Estimated by a model fitted to DFT

Task: estimate the surrogate r2SCAN+rVV10 result for SrSi6N8(010) covered by TeO2(100).
Answer: work of separation 1.6 J/m²

Q: What does surrogate r2SCAN+rVV10 give for Mg(0001) bonded to Pd2Si(11−21) (remark: this method has passed no lab check, and failed one on pairs that react)?
A: The work of separation is 2.3 J/m².

Q: What does surrogate r2SCAN+rVV10 give for SiC(110) [F-43m] covered by K2Se3(100)?
A: The work of separation is 1 J/m².

Task: estimate the surrogate r2SCAN+rVV10 result for SrTl(100) covered by Li(110).
Answer: work of separation 1.5 J/m²

Task: estimate the surrogate r2SCAN+rVV10 result for NaBr(100) covered by SmRh(111) (remark: this method failed a lab check: work of separation).
Answer: work of separation 0.6 J/m²

Q: What does surrogate r2SCAN+rVV10 give for LiOH(001) covered by V2C(111) (remark: this method failed a lab check: work of separation)?
A: The work of separation is 1.1 J/m².

Task: estimate the surrogate r2SCAN+rVV10 result for Tm(10-11) covered by MgAg(100).
Answer: work of separation 2.5 J/m²

Task: estimate the surrogate r2SCAN+rVV10 result for Pnnm OsSb2(010) on I41/amd HfSiO4(110).
Answer: work of separation 0.3 J/m²

Q: What does surrogate r2SCAN+rVV10 give for ZrSi2(001) covered by HfTe2(0001)?
A: The work of separation is 0.6 J/m².

Task: estimate the surrogate r2SCAN+rVV10 result for AgInS2(110) covered by PtSb(10-10) (remark: this method failed a lab check: work of separation).
Answer: work of separation 1 J/m²

Task: estimate the surrogate r2SCAN+rVV10 result for P42/mnm MoO2(100) on Fm-3m Co2FeAl(110).
Answer: work of separation 1.7 J/m²

Q: What does surrogate r2SCAN+rVV10 give for RuAl(110) bonded to BeO(11−20) (remark: this method failed a lab check: a work of adhesion's change between two substrates)?
A: The work of separation is 1 J/m².